Neural-network predictions for possibly hypothetical materials (not simulated directly)

At the ML-r2SCAN meta-GGA level, the (001) surface of PrZnGa3 in I-4m2 shows a work function of 3.82 eV. According to ML-r2SCAN meta-GGA, a cubic YCu$_2$Al(100) slab in Fm$\bar{3}$m has a work function of 3.87 eV.